Crystal  Space group  System  Theory  Remark  Result
Fm-3m YB12(110) on R-3m KDyS2(10-14), fit 2  -  -  ML-r2SCAN+rVV10 with HSE06 band edges  this method failed a lab check; 4f levels left out  n-type barrier height 0.93 eV
melt-quenched amorphous Si0.68Ta0.32O1.851N0.206  -  -  ML-r2SCAN  a learned potential made the glass  E_form -2.69 eV/atom
bilayer NbV2Cl2  -  -  ML-r2SCAN+rVV10  this method failed a lab check  work of separation W_sep 0.293 J/m^2
Ag8Rh7AsS16  P-6m2  Rh vacancy  ML-r2SCAN+rVV10 with HSE06 band edges  further charges may be stable  (0/-) thermodynamic transition level above the valence band edge 0.42 eV
O2 P1  P21/c  absolute temperature 300 K  ML-r2SCAN+U  -  isotopically pure lattice thermal conductivity 2.67 W/(m·K)
intermetallic Ti5TaFe4  P4/mmm  -  ML-r2SCAN  without LO-TO splitting  highest optical phonon frequency at Γ 344 cm⁻¹
Al6 As14 Mg3 Sr7 Th1  C2/c  -  ML-HSE06  -  optical permittivity ε_opt 8.7
intermetallic In2SnNi2  P4/mbm  -  ML-PBEsol  -  compression modulus 102 GPa
melt-quenched amorphous Ge35Si11Se54  -  -  ML-r2SCAN  a learned potential made the glass  static dielectric constant 14.8
MgTe  F-43m  I on Te's site  ML-r2SCAN+rVV10 with HSE06 band edges  further charges may be stable  (+/0) thermodynamic transition level above the valence band edge 3.26 eV
As4 O15 W1 Zr2  P21/m  -  ML-r2SCAN  -  E_f -2.08 eV/atom
Ba3SrZr4O12  P42/nmc  -  ML-HSE06  -  estimated energy band gap 4.85 eV
junction between Al0.125Ga0.875As0.625P0.375 and AlSb, pseudomorphic on GaSb(001)  -  -  ML-HSE06 + spin-orbit coupling  this method failed a lab check  VBM of Al0.125Ga0.875As0.625P0.375 relative to AlSb 0.03 eV
Au6 Ca4 Cu1 Pd1 Sr4  R-3m  -  ML-r2SCAN  -  E_f -0.66 eV/atom
melt-quenched amorphous Ge15Sb31Se43Te11  -  -  ML-r2SCAN+rVV10  a learned potential made the glass  modulus of elasticity 21.0 GPa
monolayer α-In2Se3 (octahedral In down) on Al(100)  -  -  ML-r2SCAN+rVV10  -  unrelaxed separation energy per unit area 4.03 J/m^2
GaSc3TiSe8  R3m  -  ML-r2SCAN  -  modulus of elasticity in shear 24.8 GPa
intermetallic K2Sr5Al  Pbam  -  ML-r2SCAN  -  modulus of elasticity in shear 5.9 GPa
junction between In0.25Al0.75As and Al0.1875Ga0.8125As0.5P0.5, pseudomorphic on GaAs(001)  -  -  ML-HSE06 + spin-orbit coupling  this method failed a lab check  CBM of Al0.1875Ga0.8125As0.5P0.5 relative to In0.25Al0.75As 0.08 eV
NbPt2/β-Ga2O3(100) Schottky junction  -  -  ML-r2SCAN  -  specific interface energy γi 1.45 J/m^2
Fr3AlAs2 (francium aluminum arsenide)  P-1  -  ML-r2SCAN+rVV10  -  estimated energy band gap 0.54 eV
Zn2Mn3O8  C2/m  -  ML-r2SCAN+U and HSE06  -  optical permittivity ε_opt 5.66
F7 Fe2 Mg2 O1  Pnma  -  ML-r2SCAN+U  -  compression modulus 110 GPa
LaMg2NbN4 (lanthanum magnesium niobium nitride)  Pmn21  substitutional Fe on the Nb site  ML-r2SCAN with HSE06 band edges  further charges may be stable  (0/-) thermodynamic transition level above the valence band edge 1.76 eV